# Values estimated by a neural network (not first-principles results)

ML-r²SCAN+rVV10 with HSE06 band edges run on 1L MoS2 on a Pd (100) electrode (remark: this method failed a lab check) finished: electron barrier = 0.94 eV